Properties predicted by machine learning for real and hypothetical materials:

Calculations on Ba4AlP (space group I422) with ML-r²SCAN yield a B_0 of 18.4 GPa.
Calculations on Sr3YZn10Ge2Bi2 (space group P3m1, #156) with ML-HSE06 yield a predicted bandgap of 0.00 eV.